Estimates, from a fitted model

Columns: ML-estimated electrical resistivity [μΩ-cm]; ML-estimated modulus of compression [GPa]; ML-estimated mean atomic volume [Å³]; ML-estimated highest zone-center phonon frequency [cm⁻¹]; ML-estimated hardness [GPa]
DySi2Mo2: 54 149 17.00 442 7.8
Co2NdB2C: 49.8 179 11.29 1012 10.7
Ta6Rh5: 74 256 15.77 273 8.7
CeZnAu: 81 73 22.2 173 3.01
Ag0.05Ni0.95 (No. 194): 7.1 180 11.21 298 1.73
Al4Rh4Eu3: 73 93 19.54 324 4.95
Cu2Zr4O: 154 144 16.58 430 7.4
CoCaPO: 113 102 14.79 577 6.4
HgSm: 65 64 26.2 93.6 1.01
Bi7Cu9Mg3Ca2: 36.8 58 21.1 255 2.49
YSi2Os3: 138 221 15.77 432 12.8
Ge4Ni2O: 60 117 14.74 416 6.2
Im-3 Pr(Bi3Ru)4: 265 79 26.1 191 2.27
Ga13Rh4Eu3: 73 94 17.74 258 4.70
Ge7Pt3: 57 142 17.38 247 6.2
In3Se4 (No. 12): 209 43.4 25.3 205 1.57